ML-r²SCAN+U predicts that Gd<sub>2</sub>NiO<sub>8</sub>SrU (space group Imm2, #44) has a distance to the next valence band of its spin of 0.251 eV.
ML-r²SCAN+U+rVV10 predicts that CrF<sub>3</sub>H<sub>6</sub>P<sub>2</sub> (space group P-42m, #111) has a distance to the next valence band of its spin of 0.039 eV.
ML-r²SCAN+U gives Cs2BaCoV2O8 (space group #14) a distance to the next valence band of its spin of 0.003 eV.
ML-r²SCAN+U predicts that Ba3UHf2O9 (space group P-4b2) has a distance to the next valence band of its spin of 0.030 eV.
ML-r²SCAN+rVV10 predicts that CoRb<sub>2</sub>S<sub>2</sub> (space group Ibam, #72) has a distance to the next valence band of its spin of 0.005 eV.
ML-r²SCAN+U gives AuKCoF6 (space group F-43m) a distance to the next valence band of its spin of 0.024 eV.
ML-r²SCAN+rVV10 gives Cs2Li2USe4 (space group C2/m) a distance to the next valence band of its spin of 0.221 eV.
ML-r²SCAN+U predicts that AlV4ZnSb2O14 (space group P63) has a distance to the next valence band of its spin of 0.003 eV.
ML-r²SCAN+U+rVV10 gives CaCo<sub>2</sub>O<sub>12</sub>Ti<sub>4</sub> (space group C2, #5) a distance to the next valence band of its spin of 0.046 eV.
ML-r²SCAN+U gives Ni<sub>3</sub>O<sub>5</sub>Ti (space group P2<sub>1</sub>/m, #11) a distance to the next valence band of its spin of 0.019 eV.
ML-r²SCAN+U gives Ba<sub>2</sub>MnO<sub>5</sub>Tl (space group P4/mmm, #123) a distance to the next valence band of its spin of 0.222 eV.
ML-r²SCAN+U gives Li<sub>5</sub>Mn<sub>7</sub>O<sub>16</sub> (space group Pnnm, #58) a distance to the next valence band of its spin of 0.006 eV.
ML-r²SCAN+U+rVV10 predicts that Cl<sub>5</sub>Cs<sub>2</sub>V (space group Fmm2, #42) has a distance to the next valence band of its spin of 0.014 eV.
ML-r²SCAN+rVV10 predicts that K3LiNp2Te6 (space group C2/m) has a distance to the next valence band of its spin of 0.006 eV.
ML-r²SCAN+rVV10 gives Cs<sub>2</sub>MnMoS<sub>4</sub> (space group Fddd, #70) a distance to the next valence band of its spin of 0.016 eV.
ML-r²SCAN+U predicts that MoNd<sub>2</sub>O<sub>5</sub> (space group P4/m, #83) has a distance to the next valence band of its spin of 0.005 eV.
ML-r²SCAN+U predicts that Ta3MnMo9P6O48 (space group P1) has a distance to the next valence band of its spin of 0.242 eV.
ML-r2SCAN gives O<sub>8</sub>P<sub>2</sub>RuSr (space group C2/m, #12) a distance to the next valence band of its spin of 0.575 eV.
ML-r²SCAN+rVV10 gives C10H14Fe2NiO6 (space group P21) a distance to the next valence band of its spin of 0.004 eV.
ML-r²SCAN+U gives MnO<sub>4</sub>Tm (space group I4<sub>1</sub>22, #98) a distance to the next valence band of its spin of 0.019 eV.
ML-r²SCAN+U gives CoGeO<sub>6</sub>Sc<sub>2</sub> (space group R3, #146) a distance to the next valence band of its spin of 0.006 eV.
ML-r2SCAN gives MgMnNiS<sub>4</sub> (space group C2/c, #15) a distance to the next valence band of its spin of 0.070 eV.
ML-r²SCAN+U predicts that Cs<sub>3</sub>F<sub>7</sub>Ni<sub>2</sub> (space group I4/mmm, #139) has a distance to the next valence band of its spin of 0.000 eV.
ML-r²SCAN+U gives FeO<sub>6</sub>SbTa (space group P-31c, #163) a distance to the next valence band of its spin of 0.000 eV.